Estimates, from a fitted model

Columns: ML-estimated bandgap [electron volts]; ML-estimated thermal conductivity [W/(m K)]; ML-estimated bulk modulus [GPa]
KH3Te2O6 = 4.14 1.20 23.8
cubic Cl0.15Sr2.85N0.92O0.06Sb [Pm-3m] = 1.20 1.43 50
InP0.3Sb0.7 = 0.29 5.2 54
BaCl0.05Br1.95 = 6.55 0.91 26.9
ScCsTe2 = 1.78 1.16 29.1
ZnHfO3 = 5.14 4.88 184
ZnScCsO3 = 4.52 2.05 79
tetragonal Na0.3Ga1.7ZnSnS4 [I-4] = 2.31 1.37 43.3